formula & symmetry & system & functional & remark & result \\
\hline
Pt$_3$Sn (111) deposited on TiO2-terminated BaTiO$_3$ (001) & - & - & ML-r2SCAN+rVV10 with HSE06 band edges & - & Schottky barrier to the conduction band 0.40 eV \\
NiAs on a GaN (0001) substrate & - & - & ML-DFT (r2SCAN) & - & interfacial energy γ 1.54 J m⁻² \\
AlInCdS$_4$ & I$\bar{4}$, tetragonal & - & ML-GW (G₀W₀@HSE06) & - & predicted energy gap 3.90 eV \\
amorphous germanium-antimony-sulfur (57 at.% Ge, 18 at.% Sb and 25 at.% S) & - & - & ML-r2SCAN with HSE06's shift & a learned potential made the glass; this method failed a lab check & predicted Tauc gap energy E$_T$ 0.38 eV \\
RuGa on a Ge (100) substrate & - & - & ML-r2SCAN with HSE06 band edges & this method failed a lab check & Schottky barrier to the conduction band 0.65 eV \\
MnMgGe$_2$O$_6$ & P$\bar{3}$m1, trigonal & - & ML-DFT (r2SCAN) & - & effective mass of holes 10.3 m_0 \\
Sn$_6$As$_4$OS(010) surface & Pm, monoclinic & - & ML-DFT (r2SCAN) & - & surface energy γ 0.30 J m⁻² \\
CaY2S4 & Pnma & Cl on S's site & ML-hybrid DFT (HSE06) & further charges may be stable & (0/+1) thermodynamic transition level above the valence band edge 2.52 eV \\
La$_3$NaO$_4$(010) surface & Fdd2, orthorhombic & - & ML-DFT (r2SCAN) & - & electron work function 2.50 eV \\
amorphous SiO2/HfO2 with an oxide layer of 75% Ti and 25% Sn & - & - & ML-DFT (r2SCAN) & a learned potential made the glass; this method failed a lab check; the HfO2 is largely crystalline & gate threshold voltage shift -0.130 V \\
monolayer BiOCl on TaC(100) & - & - & ML-r2SCAN+rVV10 & - & unrelaxed work of separation W$_{sep}$ 0.48 J m⁻² \\
LaCuSiS$_4$ & I$\bar{4}$, tetragonal & neutral S vacancy, sulfur-rich environment & ML-DFT (r2SCAN) & - & energy of formation 2.87 eV \\
film of cubic RuAl (110) on trigonal AlPO$_4$ (10$\bar{1}$0), coincidence cell 2 & - & - & ML-r2SCAN+rVV10 with HSE06 band edges & this method failed a lab check & Schottky barrier to the conduction band 1.13 eV \\
ZnSi2O5 & C2221 & (130) surface & ML-DFT (r2SCAN) & - & IP 7.22 eV \\
Sn2As4S9F2 & C2/m & - & ML-HSE06+D3 & - & formation energy from the elements -0.49 eV atom⁻¹ \\
a-Si-La-Ti-Al-O (cation ratio Si:La:Ti:Al = 44:36:15:5) & - & - & ML-DFT (r2SCAN) & a learned potential made the glass & predicted electronic band gap taking tail states into account 3.56 eV \\